Estimates from a network trained on simulations for real and hypothetical materials:

compound	space group	method	ratio of bulk to shear moduli (K/G)
La3TeN	Cmcm	ML-r2SCAN+rVV10	2.0